NGe3 (R-3m) was studied in ML-r2SCAN+rVV10, where its B0 equals 85 GPa.
Ni migration by the vacancy mechanism in SrNi4B (P6/mmm) (path: the easiest) was studied in ML-r2SCAN on a learned potential's paths, where its migration energy barrier equals 1.33 eV.
Within ML-hybrid DFT (HSE06), an O_As center in ScAsS3 (Pnma) (remark: further charges may be stable) is found to have a trap level Et − Ev (+/0) of 0.44 eV.
MgTa2Sb9 (I4/mmm) was studied in ML-DFT (r2SCAN), where its elastic shear modulus equals 39.7 GPa.
BeZn4SnO6 (P1) was studied in ML-DFT (r2SCAN), where its me* equals 0.67 m0.
An O_As center in MgAs2 (I4_122) was studied in ML-r2SCAN with HSE06 band edges (remark: further charges may be stable), where its trap level Et − Ev (0/-) equals 0.69 eV.
YSi4Ni3Pt2 (Aem2) was studied in ML-DFT (r2SCAN), where its predicted energy band gap equals 0.00 eV.
Within ML-r2SCAN+U, RbW3Cl9 (P-3) is found to have an effective mass of holes of 7.0 m0.